## Sm₃V₄Sn₄ (011) (Immm)
ML-RPBE results
adsorption energy of N by RPBE: -1.08 eV

## Y₂PdAs₂ (101̄0) (P6₃/mmc)
ML-RPBE results
adsorption energy of OH by RPBE: -1.49 eV